These calculated values have been blurred a little, so none is exact

We ran approximate HSE06 on the Sc_Hf-W_Hf pair in monoclinic HfO2 and found that its position of the +1/0 level above the VBM is 2.86 eV.